Estimates, from a fitted model

Columns: ML-estimated formation enthalpy [eV/atom]; ML-estimated bulk modulus [GPa]; ML-estimated H_V [GPa]; ML-estimated elastic modulus E [GPa]
CsAuCl4: -1.09 12.1 0.65 13.0
NiAg2SnS4: -0.36 52 1.78 47.0
GaAs2I9 (Pbca): -0.29 9.6 0.68 15.4
SrAu2O2: -1.26 78 2.55 60
CeMn3: -0.16 76 4.15 100
Pb3O2 (R32): -0.88 31.1 1.80 36.6
LiSr2TiN3: -1.18 85 6.6 130
LaMnGe2: -0.64 82 4.41 108
Mo2CCl8: -0.90 14.6 1.98 21.3
BaAlSiO4F: -3.56 100 6.6 141
ZnH12SeO9: -1.08 23.3 1.03 28.3
Fe5Lu: -0.09 126 4.41 170
Na3PO4: -2.51 55 2.59 71
ScAl9Fe3: -0.36 121 7.7 194
CaCd2: -0.32 41.1 2.05 56
RbNa3S2: -1.29 26.3 0.83 37.8
Ce0.67La0.33O1.885: -3.80 167 7.3 193
YPt6 (Pm-3m): -0.51 212 3.56 224
TlRb2Te2: -0.84 14.8 0.71 19.7
MnPt4: -0.28 233 2.16 231
Zr2N2O: -2.43 209 16.5 258
ClMn2: -0.68 42.5 2.89 68
Sr6Br4O2: -2.33 37.6 1.78 48.3
AuAl3: -0.31 106 4.43 117
LuInO3: -2.91 172 9.4 182
YbMo2: 0.00 147 4.18 122
NaTeNO5: -1.02 37.2 1.59 53
Ba8BeGe6Cl4O19: -2.67 65 3.44 76
Sc2Al: -0.45 75 3.33 110
BaSc2I8: -1.54 14.5 0.98 20.6
NaH3MoO5: -1.59 27.4 1.72 38.5
CoSnO3: -1.69 178 7.5 188